Surrogate-model predictions

According to ML-r²SCAN+rVV10, the tetragonal Zr2Ni(101)/cubic La(100) interface has a work of separation of 2.36 J/m².
According to ML-r²SCAN+rVV10, Co(0001)/ZnWO4(010) (remark: this method failed a lab check: a work of adhesion's change between two substrates) has a work of separation of 1.04 J/m².
At the ML-r²SCAN+rVV10 level, the cubic TiW(111) [bcc (111)]/rhombohedral YI3(0001) interface (remark: this method failed a lab check: work of separation) shows a work of separation of 0.68 J/m².
According to ML-r²SCAN+rVV10, the cubic Co2FeAl(111)/orthorhombic Pb3O4(110) interface (remark: this method failed a lab check: work of separation) has a work of separation of 2.18 J/m².
According to ML-r²SCAN+rVV10, the rhombohedral LaCuO3(10-14)/cubic Sr3BiN(110) interface (remark: this method failed a lab check: work of separation) has a work of separation of 1.88 J/m².
At the ML-r²SCAN+rVV10 level, Fd-3m LaNi2(111) on Pm-3m ScAl3(111) shows a work of separation of 2.2 J/m².
At the ML-r²SCAN+rVV10 level, P-62m TaN(11-20) on F-43m ZnS(110) (remark: this method failed a lab check: work of separation) shows a work of separation of 0.35 J/m².
According to ML-r²SCAN+rVV10, the tetragonal Pd4Se(100)/tetragonal AlInP2(100) [zincblende (110)] interface (remark: this method failed a lab check: work of separation) has a work of separation of 2.81 J/m².
At the ML-r²SCAN+rVV10 level, the cubic Ir2P(100)/cubic Si(110) interface (remark: this method failed a lab check: work of separation) shows a work of separation of 5.79 J/m².
According to ML-r²SCAN+rVV10, the monoclinic Pt3Si(11-1)/monoclinic Zn2V2O7(110) interface (remark: this method failed a lab check: work of separation) has a work of separation of 0.99 J/m².
At the ML-r²SCAN+rVV10 level, the rhombohedral PtCoO2(0001)/hexagonal NbN(10-11) interface shows a work of separation of 5.61 J/m².
At the ML-r²SCAN+rVV10 level, TiAl(101)/BaO-terminated BaTiO3(001) (remark: this method failed a lab check: a work of adhesion's change between two substrates) shows a work of separation of 0.63 J/m².